Throughout this document, values are a machine-learned model's estimates of what the named functional would produce, not calculations or measurements. Some random noise has been added.

We report the ML-r²SCAN dopant segregation energy (positive if the dopant prefers the semiconductor interior to every interface site) for the Cr_i defect at the interface between scandium and SiGe(110) (remark: an idealized interface) as about -2.19 eV.
The ML-HSE value of the binding energy of the complex (neutral pair from neutral constituents, energy cost of separating the pair) for Bi<sub>Si</sub>–Pt<sub>i</sub> in Si is 0.5 eV.
We report the ML-r²SCAN+rVV10 relaxed work of separation (cost per unit area of detaching the film, with the impurity on the more favourable face) for an interface holding S at an areal density of 4.8 nm^-2 between ruthenium aluminide (110) and W-ended tungsten carbide-type tungsten carbide (0001) (remark: this method has passed no lab check, and failed one on pairs that react) as about 1.6 J/m2.
With the ML-HSE functional, the association energy (neutral pair from neutral constituents, energy released on pairing) for Sn on Ge's site next to Te on Ge's site in diamond-cubic Ge (Fd-3m) works out to 0.23 eV.
